| Crystal | Space group | Functional | Remark | Estimated E_g (direct) [eV] |
|---|---|---|---|---|
| CoP2O6 | C2/c | ML-r2SCAN meta-GGA | - | 2.28 |
| monoclinic C13H18F3PO4 | #4 | ML-HSE06 hybrid DFT | - | 5.15 |
| NdCuO2 | Immm | ML-HSE06 hybrid DFT | 4f levels left out | 2.92 |
| Na3ZnPb2F9 | P4/mmm | ML-HSE06 hybrid DFT | - | 5.74 |
| triclinic CuGe4N10H10Br2 | #2 | ML-HSE06 hybrid DFT | - | 3.57 |
| rhombohedral Pr3AsO3 | #148 | ML-HSE06 hybrid DFT | 4f levels left out | 1.55 |
| PbCuPO4 | P-1 | ML-HSEsol | - | 3.71 |
| Rb2HgCl2F2 | I4/mmm | ML-HSE06 hybrid DFT | - | 4.63 |
| cubic CaCo2O4 (calcium cobalt oxide) | #227 | ML-r²SCAN+U | - | 2.47 |
| monoclinic RbBiBr5 (rubidium bismuth bromide) | #15 | ML-r²SCAN+rVV10 | - | 0.61 |
| Ba8UCo5O18 | R-3 | ML-r²SCAN+U | - | 1.48 |
| monoclinic RbNaScAg(BO3)2 | #14 | ML-r2SCAN meta-GGA | - | 3.16 |
| orthorhombic NaZnSnSb (sodium zinc tin antimonide) | #19 | ML-r2SCAN meta-GGA | - | 0.58 |
| rhombohedral NiFe3Sb2(VO4)6 | #146 | ML-r²SCAN+U | - | 1.04 |
| rhombohedral NaGdTl2Cl6 (sodium gadolinium thallium chloride) | #146 | ML-r²SCAN+rVV10 | - | 3.88 |
| Na2HgSnF8 | P2/m | ML-HSE06 hybrid DFT | - | 4.97 |